A machine-learned model estimated all of the following values to approximate the stated functional; they are not calculations or measurements. Some random noise has been added.

The pairwise binding energy for substitutional C on the La site directly beside the Sb_O substitutional defect in hexagonal La2O3 (remark: all defects neutral), according to surrogate HSE06, is 4.1 eV.
The surrogate r2SCAN+rVV10 data give the interfacial work of separation (both surfaces relaxed, impurity retained by the one that binds it more strongly) for Cu(111) bonded to TaSi2(0001) (C40 structure) with C at a coverage of 1/2 ML in between (remark: this method has passed no lab check, and failed one on pairs that react) as about 2.4 J/m².
Based on surrogate r2SCAN+rVV10, the relaxed work of separation for Ni(001) bonded to YF3(111) (β-YF3 structure) with 1.7e14 atoms/cm² of O in between (remark: this method failed a lab check: a work of adhesion's change between two substrates) is estimated at 0.79 J/m².
[surrogate r2SCAN+rVV10] The work of adhesion (energy per area to part the interface into relaxed surfaces, leaving the impurity where the energy is lower) for an overlayer of K(110) on Ti-ended 211 MAX-type Ti2AlN(0001) with Si at 11.3 atoms per nm² at the buried interface (remark: this method has passed no lab check, and failed one on pairs that react) is about 1.2 J/m².
Note on the nearest-neighbour pair of an extra Pt atom between lattice sites and the Zn_i defect in rutile TiO2: neutral-pair binding energy with surrogate HSE06 is about -0.20 eV.
If you need the complex binding energy (sum of the two neutral formation energies minus that of the neutral pair) for a pair of adjacent defects in MoS2 (P63/mmc) comprising Ti occupying one Mo site and interstitial Ta, surrogate HSE06 gives 1.43 eV.
When Nb on Si(001) with a single As atom replacing Si at the interface (remark: an idealized interface) is treated with surrogate r2SCAN, the segregation energy (energy change on moving the dopant from inside the semiconductor to its most stable interface site) is -0.7 eV.
Surrogate r2SCAN+rVV10 | the TiN(001)/ZrO2(210) (polar orthorhombic hafnia structure) junction incorporating an amount of Ti equivalent to 1/3 ML (remark: this method failed a lab check: a work of adhesion's change between two substrates) | work of separation after relaxation | 3.5 J/m²
Turning to As at a site normally held by Si at the interface between LaIr2 and Si(110) (remark: an idealized interface), the surrogate r2SCAN interface segregation energy (lowest-energy interface site minus semiconductor bulk site) amounts to -0.7 eV.
At the surrogate r2SCAN level, the interface segregation energy (lowest-energy interface site minus semiconductor bulk site) for Mg substituting for Ge at the Gd3Si5 (AlB2 type with ordered vacancies)/Ge(111) interface (remark: an idealized interface) is -0.81 eV.
For the Rh(111)/LiGaO2(010) (β-NaFeO2 structure) junction incorporating 1.0e15 atoms/cm² of Si (remark: not checked against measurements), we find the surrogate r2SCAN relaxed separation work to be 1.0 J/m².
Surrogate HSE06 puts the binding energy (energy released when two neutral defects form a neutral pair) for the first-neighbour pair formed by substitutional Mn on the Mo site and an extra F atom between lattice sites in bulk 2H-MoS2 at 0.9 eV.
System: the Zr_Zn substitutional defect and the H-on-Te substitution side by side in zinc-blende ZnTe (remark: all defects neutral); functional: surrogate HSE06; defect-defect binding energy: 1.2 eV.
